| crystal | space group | system | method | remark | result |
|---|---|---|---|---|---|
| TiVN | P-3m1 | - | ML-DFT (PBEsol) | - | electrical resistivity at 300 K 28 micro-ohm cm |
| amorphous 81.8SiO2·13.6Ta2O5·4.5MgO | - | - | an ML model of a learned potential | - | density 3.4 g/cm^3 |
| LaMg2VN4 | Pmn2_1 | - | ML-r2SCAN meta-GGA | without LO-TO splitting | top zone-centre optical mode 833 cm⁻¹ |
| (Ta,Tl)Ox-inserted amorphous SiO2/HfO2 (inserted cations: 75% Ta, 25% Tl) | - | - | ML-r2SCAN meta-GGA | a learned potential made the glass; this method failed a lab check; the HfO2 is largely crystalline | Vth change -0.45 V |
| Fe3CoRh4 | Im-3m | - | ML-r2SCAN meta-GGA | - | electrical resistivity at 300 K 5 micro-ohm cm |
| La(001)/rutile-structured ZnF2(100) | - | - | ML-r2SCAN+rVV10 | this method failed a lab check | ideal work of separation 2.6 J/m^2 |
| ZrCrCo12Si2W8 | P-6m2 | - | ML-r2SCAN meta-GGA | - | plasma frequency 2.0 eV |
| Mo(110)/orthorhombic perovskite-structured LaScO3(001) | - | - | ML-r2SCAN+rVV10 with HSE06 band edges | - | Schottky barrier height for electrons 1.7 eV |
| 1L-SnSe2 supported on 1T-TaSe2 | - | - | ML-r2SCAN+rVV10 with HSE06 band edges | this method failed a lab check | Schottky barrier height for electrons 0.2 eV |
| Sr2CuB6O12 | R-3m | - | ML-r2SCAN meta-GGA | without LO-TO splitting | top zone-centre optical mode 1540 cm⁻¹ |
| Li2Cd3Sn4S12O12 | P-3c1 | - | ML-r2SCANh | - | static dielectric constant κ 10 |
| Ga4GeAs2S | I-42m | substitutional oxygen impurity at the sulfur site (OS) | ML-DD-RSH-CAM | further charges may be stable | (+1/0) level relative to the valence band maximum 0.0 eV |
| MgZr3Ni8 | R3m | - | ML-r2SCAN meta-GGA | - | bulk elastic modulus 172 GPa |
| amorphous 69.3ZrO2·13.6Ta2O5·17HfO2 | - | - | ML-r2SCAN meta-GGA | a learned potential made the glass | zero-frequency dielectric constant 22 |
| Fd-3m MgAl2O4(100) on Pm-3m KHgF3(100) | - | - | ML-r2SCAN+rVV10 with HSE06 band edges | - | VBO (MgAl2O4 relative to KHgF3) -0.2 eV |
| LaGaPAu2SO7 | P-1 | (101) surface, from the bulk band edges | ML-r2SCAN meta-GGA | - | valence band maximum below the vacuum level 5.8 eV |
| ScAl3(111) covered by InSb(100) | - | - | ML-r2SCAN+rVV10 | this method failed a lab check | ideal work of separation 1.4 J/m^2 |
| Ti2CuPS4 | P4/m | - | ML-r2SCAN+rVV10 | - | predicted bandgap 0.0 eV |
| Ru3Ge | P6_3/mmc | neutral ruthenium monovacancy (VRu), Ru-rich | ML-r2SCAN meta-GGA | - | ΔEf 0.4 eV |
| WRh3 deposited on GaN(000-1) | - | - | ML-r2SCAN with HSE06 band edges | this method failed a lab check | Schottky barrier height for electrons 1.5 eV |
| BaNbO2N | P4mm | - | ML-r2SCAN meta-GGA | without LO-TO splitting | top zone-centre optical mode 819 cm⁻¹ |
| YPd2 | Fd-3m | (311) surface | ML-r2SCAN meta-GGA | - | specific surface energy 1.4 J/m^2 |
| Fm-3m LaSb(100) on Imm2 SrSi6N8(100) | - | - | ML-r2SCAN+rVV10 with HSE06 band edges | this method failed a lab check | Schottky barrier height for electrons 1.9 eV |
| PrLuO2I2 | P4mm | at 300 K | ML-r2SCAN meta-GGA | - | isotopically pure lattice thermal conductivity 4 W/m·K |